1. Sr5V4O15 (P-3m1, trigonal): ML-DD-r2SCANH with spin-orbit coupling smallest vertical gap relative to the band gap E_g, both from DD-r2SCANH 0.021 eV
2. Ba2ScNb3O11 (C2, monoclinic): ML-DD-r2SCANH with spin-orbit coupling smallest vertical gap relative to the band gap E_g, both from DD-r2SCANH 0.108 eV
3. Na2Cr2SnSe6 (C2/m): ML-DD-r2SCANH with spin-orbit coupling smallest vertical gap relative to the band gap E_g, both from DD-r2SCANH 0.252 eV
4. TlTbP2Se6 (P21, monoclinic): ML-DD-r2SCANH with spin-orbit coupling (remark: 4f levels left out) smallest vertical gap relative to the band gap E_g, both from DD-r2SCANH 0.131 eV
5. Sr4Nb2O9 (P-1, triclinic): ML-DD-r2SCANH with spin-orbit coupling smallest vertical gap relative to the band gap E_g, both from DD-r2SCANH 0.042 eV
6. Zr7PbMo4O16(AsO4)8 (P1, triclinic): ML-DD-r2SCANH with spin-orbit coupling smallest vertical gap relative to the band gap E_g, both from DD-r2SCANH 0.011 eV
7. NaRuO3 (R-3c, rhombohedral): ML-DD-r2SCANH with spin-orbit coupling smallest vertical gap relative to the band gap E_g, both from DD-r2SCANH 0.033 eV
8. NaZnH3 (P212121): ML-DD-r2SCANH with spin-orbit coupling smallest vertical gap relative to the band gap E_g, both from DD-r2SCANH 0.154 eV
9. Sr3In2Fe2Ge3O15 (P-3m1): ML-DD-r2SCANH with spin-orbit coupling smallest vertical gap relative to the band gap E_g, both from DD-r2SCANH 0.012 eV
10. GaAl2S3 (C2/m, monoclinic): ML-DD-r2SCANH with spin-orbit coupling smallest vertical gap relative to the band gap E_g, both from DD-r2SCANH 0.238 eV
11. Tl3CaBr2Cl3 (C2/m, monoclinic): ML-DD-r2SCANH with spin-orbit coupling smallest vertical gap relative to the band gap E_g, both from DD-r2SCANH 0.122 eV
12. YLaO3 (P63cm, hexagonal): ML-DD-r2SCANH smallest vertical gap relative to the band gap E_g, both from DD-r2SCANH 0.037 eV
13. Zr3TeO8 (P4bm, tetragonal): ML-DD-r2SCANH with spin-orbit coupling smallest vertical gap relative to the band gap E_g, both from DD-r2SCANH 0.107 eV
14. LiGeSbTe (Pca21, orthorhombic): ML-DD-r2SCANH with spin-orbit coupling smallest vertical gap relative to the band gap E_g, both from DD-r2SCANH 0.124 eV
15. IrLuSe (P213): ML-DD-r2SCANH with spin-orbit coupling smallest vertical gap relative to the band gap E_g, both from DD-r2SCANH 0.032 eV
16. Ra2LaNbO6 (P21/c, monoclinic): ML-DD-r2SCANH with spin-orbit coupling smallest vertical gap relative to the band gap E_g, both from DD-r2SCANH 0.024 eV
17. CaCrCuAs3S9 (P-1, triclinic): ML-DD-r2SCANH with spin-orbit coupling smallest vertical gap relative to the band gap E_g, both from DD-r2SCANH 0.045 eV
18. MgIn4Se7 (Pmn21, orthorhombic): ML-DD-r2SCANH with spin-orbit coupling smallest vertical gap relative to the band gap E_g, both from DD-r2SCANH 0.002 eV
19. gallium niobate (Pnna, orthorhombic): ML-DD-r2SCANH with spin-orbit coupling smallest vertical gap relative to the band gap E_g, both from DD-r2SCANH 0.052 eV
20. yttrium sulfate (R-3c, rhombohedral): ML-DD-r2SCANH with spin-orbit coupling smallest vertical gap relative to the band gap E_g, both from DD-r2SCANH 0.005 eV
21. Rb2NaP3O9 (R3): ML-DD-r2SCANH with spin-orbit coupling smallest vertical gap relative to the band gap E_g, both from DD-r2SCANH 0.074 eV
22. Li3HgZn2In3As3Sb3 (Pmm2, orthorhombic): ML-DD-r2SCANH with spin-orbit coupling smallest vertical gap relative to the band gap E_g, both from DD-r2SCANH 0.002 eV
23. Ca2Tl2V4O13 (Cm, monoclinic): ML-DD-r2SCANH with spin-orbit coupling smallest vertical gap relative to the band gap E_g, both from DD-r2SCANH 0.069 eV
24. ordered Ba0.5Sr0.5Au2F12 (P-1, triclinic): ML-DD-r2SCANH smallest vertical gap relative to the band gap E_g, both from DD-r2SCANH 0.000 eV
25. Li4Cu2SbAsS8 (P1): ML-DD-r2SCANH with spin-orbit coupling smallest vertical gap relative to the band gap E_g, both from DD-r2SCANH 0.032 eV
26. Na4RuO4 (P42/n): ML-DD-r2SCANH with spin-orbit coupling smallest vertical gap relative to the band gap E_g, both from DD-r2SCANH 0.020 eV
27. CsRa3NbO6 (R-3c): ML-DD-r2SCANH with spin-orbit coupling smallest vertical gap relative to the band gap E_g, both from DD-r2SCANH 0.035 eV
28. K4PbSi2Se6 (C2, monoclinic): ML-DD-r2SCANH with spin-orbit coupling smallest vertical gap relative to the band gap E_g, both from DD-r2SCANH 0.107 eV
29. yttrium metaphosphate (C2221, orthorhombic): ML-DD-r2SCANH with spin-orbit coupling smallest vertical gap relative to the band gap E_g, both from DD-r2SCANH 0.026 eV
30. LiUO2(VO4) (P-1, triclinic): ML-DD-r2SCANH with spin-orbit coupling smallest vertical gap relative to the band gap E_g, both from DD-r2SCANH 0.021 eV
31. silver gallium selenide (P42/m, tetragonal): ML-DD-r2SCANH with spin-orbit coupling smallest vertical gap relative to the band gap E_g, both from DD-r2SCANH 0.219 eV
32. antimony tetroxide (C2/c, monoclinic): ML-DD-r2SCANH with spin-orbit coupling smallest vertical gap relative to the band gap E_g, both from DD-r2SCANH 0.090 eV